Calculated results with some random noise added

Mg on Al's site next to Mg on Al's site in alpha-Al2O3 in R-3c was studied in approximate HSE06, where its Eb (isolated defects minus complex) for (Mg_Al–Mg_Al)^{2-} from Mg_Al^{-} + Mg_Al^{-} equals -0.55 eV.
H_i-B_Ge in diamond-cubic Ge was studied in approximate HSE06 (remark: at or just beyond a band edge in HSE06), where its transition level (0/2-) above Ev equals 0.65 eV.
Within approximate HSE06, Al on Zr's site next to Ta on Zr's site in monoclinic ZrO2 in P21/c (remark: the host may rearrange around Al_Zr–Ta_Zr(+2); the host may rearrange around Al_Zr(+1)) is found to have an Eb (isolated defects minus complex) for (Al_Zr–Ta_Zr)^{2+} from Al_Zr^{+} + Ta_Zr^{+} of 0.18 eV.
Within approximate HSE06, V_O-Hf_Al in rhombohedral AlLaO3 is found to have an Eb (isolated defects minus complex) for Fermi energy at mid-gap of -1.25 eV.
Within approximate HSE06, H_i-V_C in diamond (C) is found to have an Eb (isolated defects minus complex) for (V_C–H_i)^{-} from V_C^{-} + H_i^{0} of 6.07 eV.
O_i-F_O in monoclinic Ga2O3 was studied in approximate HSE06 (remark: the host may rearrange around F_O–O_i(+1)), where its Eb (isolated defects minus complex) for (F_O–O_i)^{+} from F_O^{+} + O_i^{0} equals 0.24 eV.
Within approximate HSE06, Ga_In-Al_In in bixbyite In2O3 in No. 206 is found to have an Eb (isolated defects minus complex) for neutral defects of -0.24 eV.
Within approximate HSE06, B hopping between interstitial positions in rhombohedral TaLiO3 in No. 161 (q = +3) is found to have an Em along [1 2 -1] of 1.25 eV.
Au migration by the interstitial mechanism in ZnTe in F-43m (zinc-blende, charge -1) was studied in approximate r2SCAN, where its energy barrier for three-dimensional migration equals 0.64 eV.
Within approximate HSE06, V_B-Si_B in c-BN is found to have an Eb (isolated defects minus complex) for neutral defects of 4.43 eV.
As hopping between interstitial positions in wurtzite AlN in No. 186 (q = -1) was studied in approximate r2SCAN, where its energy barrier for three-dimensional migration equals 1.59 eV.
V_C-P_Si in 3C-SiC in No. 216 was studied in approximate HSE06, where its Eb (isolated defects minus complex) for Fermi energy at the conduction band edge equals 1.05 eV.
Within approximate HSE06, Ti_Si-Si_N in beta-Si3N4 is found to have an Eb (isolated defects minus complex) for (Si_N–Ti_Si)^{+} from Si_N^{+} + Ti_Si^{0} of 0.49 eV.
As on B's site next to Si on B's site in cubic BAs in F-43m was studied in approximate HSE06, where its triple donor level (3+/2+) above Ev equals 0.92 eV.
F_i-As_N in wurtzite GaN was studied in approximate HSE06 (remark: As_N–F_i can rearrange into a lower defect; F_i can rearrange into a lower defect), where its Eb (isolated defects minus complex) for neutral defects equals 0.68 eV.
Within approximate HSE06, V_Si-As_Si in zincblende Si0.5Ge0.5 in No. 216 (ordered alloy phase) (remark: As_Si–v_Si(-1) can rearrange into a lower defect; As_Si–v_Si(-2) can rearrange into a lower defect) is found to have a double acceptor level (-/2-) below Ec of 0.19 eV.
Within approximate HSE06, Zn on Ga's site next to a vacancy of Sb in zinc-blende GaSb in F-43m (remark: the host may rearrange around Zn_Ga–v_Sb(-2); v_Sb(-1) can rearrange into a lower defect; v_Sb can rearrange into a lower defect) is found to have an Eb (isolated defects minus complex) for Fermi energy at the conduction band edge of 0.23 eV.
The point defect V_O in HfO2 in No. 29 was studied in approximate HSE06, where its double acceptor level (-/2-) above Ev equals 5.46 eV.
Within approximate HSE06, V_O-Hf_Si in alpha-quartz SiO2 (remark: Hf_Si–v_O(+2) may not be converged) is found to have a transition level (2+/0) above Ev of 3.42 eV.
Co hopping between interstitial positions in orthorhombic Si2N2O in No. 36 (q = +1, unpaired electrons: 2) was studied in approximate r2SCAN, where its Em along [0 0 1] equals 0.15 eV.
Within approximate HSE06, V_Zn-Ag_Zn in wurtzite ZnO is found to have an Eb (isolated defects minus complex) for (Ag_Zn–V_Zn)^{0} from Ag_Zn^{0} + V_Zn^{0} of 0.41 eV.
The point defect V_Ga in ZnGaInO4 in No. 10 (ordered alloy phase) was studied in approximate HSE06 (remark: the host may rearrange around v_Ga(0); v_Ga can rearrange into a lower defect), where its transition level (0/3-) above Ev equals 1.33 eV.
Si_Y-F_O in cubic Y2O3 in No. 206 was studied in approximate HSE06, where its Eb (isolated defects minus complex) for Fermi level at the host's own trapped hole's level equals -0.32 eV.
Cl on Te's site next to In on Cd's site in zinc-blende CdTe in F-43m was studied in approximate HSE06, where its Eb (isolated defects minus complex) for (Cl_Te–In_Cd)^{0} from Cl_Te^{+} + In_Cd^{+} + 2 e⁻ equals 0.46 eV.
Within approximate HSE06, H_i-Al_Ge in quartz-type GeO2 is found to have an Eb (isolated defects minus complex) for (Al_Ge–H_i)^{0} from Al_Ge^{-} + H_i^{+} of 0.65 eV.
Within approximate HSE06, Al on Zr's site next to Ta on Hf's site in HfZrO4 in Pc (an ordered alloy) (remark: some electrons of Al_Zr–Ta_Hf(-5) may be the host's own; Al_Zr–Ta_Hf(-5) may not be converged; some electrons of Ta_Hf(-4) may be the host's own) is found to have an Eb (isolated defects minus complex) for (Al_Zr–Ta_Hf)^{5-} from Al_Zr^{-} + Ta_Hf^{4-} of -0.11 eV.
Within approximate HSE06, H_i-N_P in zincblende GaP is found to have an Eb (isolated defects minus complex) for Fermi energy at the valence band edge of 0.94 eV.
Within approximate r2SCAN, S hopping between interstitial positions in rhombohedral YOF in No. 166 (q = -2) (remark: In r2SCAN a form with the displaced host atom further from the guest, or the host further rearranged, lies up to 0.2 eV below the lowest compact form) is found to have a migration barrier within the (0 0 1) plane of 0.46 eV.
B on Si's site next to P on Si's site in diamond cubic Si in Fd-3m was studied in approximate HSE06, where its Eb (isolated defects minus complex) for Fermi energy at the valence band edge equals 0.1 eV.
Mo hopping between interstitial positions in bulk 2H-WSe2 in No. 194 (q = +1, unpaired electrons: 5) was studied in approximate r2SCAN, where its migration barrier within the (0 0 1) plane equals 0.76 eV.
Within approximate HSE06, O_P-N_P in zincblende InP is found to have a donor level (+/0) above Ev of 1 eV.
V_O-Na_Mg in MgO in No. 225 was studied in approximate HSE06, where its Eb (isolated defects minus complex) for (Na_Mg–V_O)^{+} from Na_Mg^{-} + V_O^{2+} equals 1.68 eV.